{"compound": "Ta2Ni on ZnS(001)", "method": "ML-r2SCAN meta-GGA", "specific interfacial energy [J m⁻²]": 0.69}
{"compound": "ZrC on 3C-SiC(110)", "method": "ML-r2SCAN meta-GGA", "specific interfacial energy [J m⁻²]": 2.72}
{"compound": "O-terminated diamond(110) covered by Gd3Si5", "method": "ML-r2SCAN meta-GGA", "specific interfacial energy [J m⁻²]": -3.10}
{"compound": "AlGaAs2(110) covered by cobalt aluminide", "method": "ML-r2SCAN meta-GGA", "specific interfacial energy [J m⁻²]": 1.44}
{"compound": "α-Ga2O3(0001) covered by Y3Au2", "method": "ML-r2SCAN meta-GGA", "specific interfacial energy [J m⁻²]": -5.39}
{"compound": "boron phosphide (001) covered by hafnium digermanide", "method": "ML-r2SCAN meta-GGA", "specific interfacial energy [J m⁻²]": 0.92}
{"compound": "V3Sn on GaSb(001)", "method": "ML-r2SCAN meta-GGA", "specific interfacial energy [J m⁻²]": 0.87}
{"compound": "aluminum nitride (000-1) covered by Be2Fe", "method": "ML-r2SCAN meta-GGA", "specific interfacial energy [J m⁻²]": 2.72}
{"compound": "Cd on InAlP2(110)", "method": "ML-r2SCAN meta-GGA", "specific interfacial energy [J m⁻²]": 0.56}
{"compound": "AlGaN2(000-1) covered by Ag3Sb", "method": "ML-r2SCAN meta-GGA", "specific interfacial energy [J m⁻²]": 1.88}
{"compound": "gallium arsenide (110) covered by molybdenum disilicide", "method": "ML-r2SCAN meta-GGA", "specific interfacial energy [J m⁻²]": 1.89}
{"compound": "F-terminated diamond(110) covered by MoAl5", "method": "ML-r2SCAN meta-GGA", "specific interfacial energy [J m⁻²]": -3.63}
{"compound": "gallium nitride (000-1) covered by hafnium", "method": "ML-r2SCAN meta-GGA", "specific interfacial energy [J m⁻²]": -3.44}
{"compound": "Y3Si5 on ZnO(0001)", "method": "ML-r2SCAN meta-GGA", "specific interfacial energy [J m⁻²]": -4.30}
{"compound": "germanium(001) covered by Fe3Ga", "method": "ML-r2SCAN meta-GGA", "specific interfacial energy [J m⁻²]": 2.11}
{"compound": "zinc telluride (110) covered by Rh2Si", "method": "ML-r2SCAN meta-GGA", "specific interfacial energy [J m⁻²]": 1.18}
{"compound": "Ga2AsSb(001) covered by niobium-tin", "method": "ML-r2SCAN meta-GGA", "specific interfacial energy [J m⁻²]": 0.52}
{"compound": "zinc telluride (001) covered by NiBi2", "method": "ML-r2SCAN meta-GGA", "specific interfacial energy [J m⁻²]": 0.50}
{"compound": "gallium nitride (000-1) covered by Ti3Ga", "method": "ML-r2SCAN meta-GGA", "specific interfacial energy [J m⁻²]": -1.69}
{"compound": "aluminum phosphide (001) covered by MgAu", "method": "ML-r2SCAN meta-GGA", "specific interfacial energy [J m⁻²]": 0.85}
{"compound": "α-Ga2O3(0001) covered by NbIr3", "method": "ML-r2SCAN meta-GGA", "specific interfacial energy [J m⁻²]": 2.00}
{"compound": "aluminum antimonide (001) covered by TiCu", "method": "ML-r2SCAN meta-GGA", "specific interfacial energy [J m⁻²]": 0.37}
{"compound": "HfRh3 on 4H-SiC(0001)", "method": "ML-r2SCAN meta-GGA", "specific interfacial energy [J m⁻²]": 0.87}
{"compound": "Ti5Si3 on GaAs(110)", "method": "ML-r2SCAN meta-GGA", "specific interfacial energy [J m⁻²]": 0.70}